Estimates for ideal, clean interfaces

ML-estimated r²SCAN+rVV10 gives the CuAl (11-2) (C2/m)/Zr (0001) (P6_3/mmc) interface a work of separation of 3.43 J/m².
ML-estimated r²SCAN+rVV10 predicts that the Pa (110) (I4/mmm)/Cs (100) (Im-3m) interface has a work of separation of 0.71 J/m².
ML-estimated r²SCAN+rVV10 gives the TaAs2 (20-1) (C2/m)/Si3Ge (210) (P-4m2) [diamond structure (310)] interface (remark: this method failed a lab check: work of separation) a work of separation of 1.82 J/m².
ML-estimated r²SCAN+rVV10 predicts that the CoPt (101) (P4/mmm)/TaIr3 (111) (Pm-3m) interface has a work of separation of 4.97 J/m².
ML-estimated r²SCAN+rVV10 predicts that Cmcm NiB(010) on P-3m1 BaMg2Sb2(10-11) (remark: this method failed a lab check: work of separation) has a work of separation of 1.11 J/m².
ML-estimated r²SCAN+rVV10 gives the V3B4 (110) (Immm)/NbRu (101) (P4/mmm) interface a work of separation of 4.65 J/m².
ML-estimated r²SCAN+rVV10 gives the Pb3O4 (100) (Pbam)/SrTiO3 (110) (Pm-3m) interface a work of separation of 1.18 J/m².
ML-estimated r²SCAN+rVV10 predicts that Pm-3m TmAu(100) on Fm-3m BaSe(100) (remark: this method failed a lab check: work of separation) has a work of separation of 0.93 J/m².
ML-estimated r²SCAN+rVV10 gives a Ni (111) coating on Si-ended CoSi (111) (FeSi type) (remark: this method has passed no lab check, and failed one on pairs that react) a work of separation of 4.24 J/m².
ML-estimated r²SCAN+rVV10 gives Fm-3m Ir2P(100) on Im-3m Nb(110) a work of separation of 6.7 J/m².
ML-estimated r²SCAN+rVV10 predicts that the LuIr2 (100) (Fd-3m)/K2Pt (110) (Fm-3m) interface (remark: this method failed a lab check: work of separation) has a work of separation of 1.65 J/m².
ML-estimated r²SCAN+rVV10 gives the Ag3PO4 (100) (P-43n)/ZnTe (100) (F-43m) interface a work of separation of 1.1 J/m².
ML-estimated r²SCAN+rVV10 predicts that the Cs2Se3 (010) (Cmc2_1)/La2O2Te (102) (I4/mmm) interface has a work of separation of 0.43 J/m².
ML-estimated r²SCAN+rVV10 predicts that the Sr3V2O8 (01-12) (R-3m)/BiAlO3 (11-20) (R3c) interface has a work of separation of 1.66 J/m².
ML-estimated r²SCAN+rVV10 gives the YMg (100) (Pm-3m)/Ga2O3 (10-11) (R-3c) interface (remark: this method failed a lab check: work of separation) a work of separation of 3.47 J/m².
ML-estimated r²SCAN+rVV10 gives the Pt6Si5 (001) (P2_1/m)/Tl (10-11) (P6_3/mmc) interface a work of separation of 1.87 J/m².